These calculated values have been blurred a little, so none is exact.

The table lists the approximate r2SCAN partition energy (inside InAs less inside GaSb) for the InAs/GaSb(001) heterojunction with an interfacial Cu interstitial (1.33×10¹⁴ cm⁻²) as about -0.18 eV.
Approximate r2SCAN predicts the partition energy (inside In0.5Ga0.5P less inside GaAs) for carbon sitting on arsenic or phosphorus sites where the In0.5Ga0.5P layer meets the underlying GaAs(001) (1.56×10¹⁴ cm⁻²) to be about 0.23 eV.
At the approximate HSE06 level, the partition energy (inside Si less inside Si0.75Ge0.25) for substitutional Be on Ge or Si sites at the Si/Si0.75Ge0.25(001) heterointerface (1.66×10¹⁴ cm⁻²) (remark: the alloy is an ordered stand-in) is 0.2 eV.
With the approximate r2SCAN functional, the partition energy (inside In0.25Ga0.75N less inside GaN) for Sc in place of Ga or In at the interface of In0.25Ga0.75N on GaN(0001) (2.85×10¹⁴ per cm²) (remark: a nearly equal site gives another shift) works out to -0.06 eV.
Within approximate r2SCAN, the partition energy (inside In0.5Ga0.5P less inside GaAs) for iron sitting on gallium or indium sites where the In0.5Ga0.5P layer meets the underlying GaAs(001) (1.56×10¹⁴ cm⁻²) comes to about -0.32 eV.
If you need the partition energy (inside Al0.25Ga0.75N less inside GaN) for H as an interstitial at the interface of Al0.25Ga0.75N on GaN(0001) (2.85×10¹⁴ per cm²), approximate HSE06 gives about 0.16 eV.
Within approximate r2SCAN, the partition energy (inside GaAs less inside Ge) for the copper interstitial defect at the interface formed by GaAs on the (001) face of germanium (1.55×10¹⁴ cm⁻²) (remark: another sort of site lies lower) comes to about 0.30 eV.
Method: approximate HSE06; property: partition energy (inside In0.5Al0.5As less inside In0.5Ga0.5As); structure: tin incorporated on aluminum, gallium or indium sites at the interface between In0.5Al0.5As and the In0.5Ga0.5As(001) substrate (1.44×10¹⁴ cm⁻²); value: about 0.05 eV.
For tin sitting on gallium or indium sites where the In0.5Ga0.5P layer meets the underlying GaAs(001) (1.56×10¹⁴ cm⁻²), the approximate HSE06 partition energy (inside In0.5Ga0.5P less inside GaAs) is about 0.1 eV.
Approximate HSE06 puts the partition energy (inside AlAs less inside GaAs) for substitutional Sb on the As site at the AlAs/GaAs(001) interface (1.56×10¹⁴ cm⁻²) at about 0.25 eV.
For reference, the approximate HSE06 partition energy (inside In0.5Al0.5P less inside In0.5Ga0.5P) for cadmium incorporated on aluminum, gallium or indium sites at the interface between In0.5Al0.5P and the In0.5Ga0.5P(001) substrate (1.55×10¹⁴ cm⁻²) is about 0.16 eV.
Q: What is the approximate HSE06 partition energy (inside Al0.25Ga0.75As less inside GaAs) for germanium sitting on aluminum or gallium sites where the Al0.25Ga0.75As layer meets the underlying GaAs(001) (1.56×10¹⁴ cm⁻²)? A: about 0.01 eV.
Estimated partition energy (inside In0.25Ga0.75N less inside GaN) for Be in place of Ga or In at the interface of In0.25Ga0.75N on GaN(0001) (2.85×10¹⁴ per cm²) (approximate r2SCAN): about -0.4 eV.
For the partition energy (inside Ge less inside Si) of interstitial fluorine at the interface of germanium grown on (110)-oriented silicon (1.59×10¹⁴ cm⁻²), approximate r2SCAN yields -0.04 eV.
